{"compound": "orthorhombic yttrium thallium tungsten oxide Y3TlW2O12", "space_group": "Fdd2, No. 43", "method": "ML-DFT (r2SCAN)", "optical anisotropy Δn": 0.058}
{"compound": "monoclinic CNi5NpO11Tl", "space_group": "Pc, No. 7", "method": "ML-r2SCAN shifted to the HSE06 gap", "Abbe number Vd": 10.5}
{"compound": "tetragonal intermetallic MgHf4In5", "space_group": "P4/mmm, No. 123", "method": "ML-DFT (r2SCAN)", "ρλ along the worst axis [×10⁻¹⁶ Ω m²]": 37.1}
{"compound": "rhombohedral lanthanum chromium oxide La6CrO12", "space_group": "R-3, No. 148", "method": "ML-DFT (r2SCAN)", "SOC-corrected cohesive energy [eV atom⁻¹]": 6.44}
{"compound": "orthorhombic scandium copper silicide Sc2Cu5Si5", "space_group": "Pmmm, No. 47", "method": "ML-DFT (r2SCAN)", "mass per unit volume [g/cm3]": 5.32}
{"compound": "orthorhombic intermetallic CuSn3", "space_group": "Cmce, No. 64", "method": "ML-DFT (r2SCAN)", "magnetization M [μ_B/atom]": 0.000}
{"compound": "cubic intermetallic LuRh", "space_group": "Pm-3m, No. 221", "method": "ML-DFT (r2SCAN)", "unscreened Drude ħω_p [eV]": 4.87}
{"compound": "Mg4AuHg3", "space_group": "P4/mmm", "method": "ML-DFT (r2SCAN)", "Debye characteristic temperature [K]": 173}
{"compound": "tetragonal AsN2Y2", "space_group": "I4/mmm, No. 139", "method": "ML-DFT (r2SCAN)", "shear-wave speed cs [km/s]": 2.96}
{"compound": "orthorhombic strontium molybdenum oxide Sr2MoO4", "space_group": "Pbca, No. 61", "system": "(100) facet, from the bulk band edges", "method": "ML-r2SCAN+U", "CBM depth below vacuum [eV]": 2.36}
{"compound": "orthorhombic holmium nickel boride HoNiB4", "space_group": "Pbam, No. 55", "method": "ML-DFT (r2SCAN)", "Debye velocity [km/s]": 4.99}
{"compound": "triclinic LuMoS24Se24Y22", "space_group": "P1, No. 1", "method": "ML-DFT (r2SCAN)", "magnetization M [μ_B/atom]": 0.040}